# A fitted model's guesses

ML-r2SCAN+U gives AcCrO3 (Pnma) an electron effective mass along [001] of 1.2 m_0.